Neural-network predictions for real and hypothetical materials (not simulated directly)

Nb3NiC [Cmcm] by ML-r2SCAN → electron-phonon resistivity at 300 K 70 μΩ cm
YMg2SnN [P4/mmm] by ML-r2SCAN → electron-phonon resistivity at 300 K 39.1 μΩ cm
tetragonal AlSr [P4/mmm, #123] by ML-r2SCAN → electron-phonon resistivity at 300 K 25.8 μΩ cm
trigonal Rh23Sr6 [P3, #143] by ML-r2SCAN → electron-phonon resistivity at 300 K 99 μΩ cm
orthorhombic Al2Cu5Pd [Pbam, #55] by ML-r2SCAN → electron-phonon resistivity at 300 K 6.4 μΩ cm
hexagonal EuSe3 [P6_3/mmc, #194] by ML-PBEsol → electron-phonon resistivity at 300 K 56 μΩ cm
orthorhombic C2Sc3Se [Immm, #71] by ML-PBEsol+SOC → electron-phonon resistivity at 300 K 28.1 μΩ cm
trigonal CrGe5Ni7V [P-31m, #162] by ML-r2SCAN → electron-phonon resistivity at 300 K 79 μΩ cm
ScSi3 [I4/mmm] by ML-r2SCAN → electron-phonon resistivity at 300 K 21.7 μΩ cm
cubic GaIr2Nb [Fm-3m, #225] by ML-PBEsol → electron-phonon resistivity at 300 K 77 μΩ cm
monoclinic Sb4V3 [C2/m, #12] by ML-r2SCAN → electron-phonon resistivity at 300 K 106 μΩ cm
Sc4TaVZn2Ru8 [P4/mmm] by ML-r2SCAN → electron-phonon resistivity at 300 K 15.4 μΩ cm
orthorhombic Al10FeMn [Cmmm, #65] by ML-PBEsol → electron-phonon resistivity at 300 K 45.8 μΩ cm
Zr2CuAl [F-43m] by ML-r2SCAN → electron-phonon resistivity at 300 K 76 μΩ cm
orthorhombic NiSi2Y [Cmcm, #63] by ML-r2SCAN → electron-phonon resistivity at 300 K 17.8 μΩ cm
tetragonal AuIrZr6 [I4/mmm, #139] by ML-r2SCAN → electron-phonon resistivity at 300 K 41.6 μΩ cm
FeNb2 [Pmmn] by ML-r2SCAN → electron-phonon resistivity at 300 K 45.3 μΩ cm
Zr3RhZn4 [P4/mmm] by ML-r2SCAN → electron-phonon resistivity at 300 K 52 μΩ cm
tetragonal F2Hf [I4/mmm, #139] by ML-r2SCAN → electron-phonon resistivity at 300 K 41.4 μΩ cm
cubic ScTc2Zr [Fm-3m, #225] by ML-r2SCAN → electron-phonon resistivity at 300 K 15.1 μΩ cm
Eu3In2Hg3Bi4Sb2 [P4mm] by ML-PBEsol+SOC → electron-phonon resistivity at 300 K 75 μΩ cm
SrTi [Cmcm] by ML-r2SCAN → electron-phonon resistivity at 300 K 72 μΩ cm
tetragonal Cu3Pt4Si [I-42m, #121] by ML-PBEsol → electron-phonon resistivity at 300 K 8.3 μΩ cm
cubic Cu3Y [Pm-3m, #221] by ML-r2SCAN → electron-phonon resistivity at 300 K 19.0 μΩ cm